Estimated by a model fitted to DFT

{"formula": "hexagonal NbSi₂(101̄0)/bcc Ta(110) interface", "xc": "surrogate r²SCAN+rVV10", "work of separation [J/m²]": 5.3}
{"formula": "I4/mcm TlInSe2(100) on I4/mmm Na2HgO2(001)", "xc": "surrogate r²SCAN+rVV10", "work of separation [J/m²]": 0.2}
{"formula": "Fm-3m Ag(110) on P-3m1 CaMg2Sb2(10-11)", "xc": "surrogate r²SCAN+rVV10", "remark": "this method failed a lab check: work of separation", "work of separation [J/m²]": 1.1}
{"formula": "α-Pt₂Si(101)/rock-salt HoN(100) interface", "xc": "surrogate r²SCAN+rVV10", "remark": "this method failed a lab check: work of separation", "work of separation [J/m²]": 1.8}
{"formula": "tetragonal AlGaAs₂(100) [zincblende (110)]/cubic Li₂Te(111) interface", "xc": "surrogate r²SCAN+rVV10", "work of separation [J/m²]": 0.5}
{"formula": "Immm V3B4(001) on Pmmn Cu3Sn(001)", "xc": "surrogate r²SCAN+rVV10", "work of separation [J/m²]": 3.2}
{"formula": "orthorhombic PtGe₂(101)/tetragonal LaOF(001) interface", "xc": "surrogate r²SCAN+rVV10", "remark": "this method failed a lab check: work of separation", "work of separation [J/m²]": 0.7}
{"formula": "tetragonal ZrSiSe(001)/tetragonal LaOCl(001) interface", "xc": "surrogate r²SCAN+rVV10", "remark": "this method failed a lab check: work of separation", "work of separation [J/m²]": 0.2}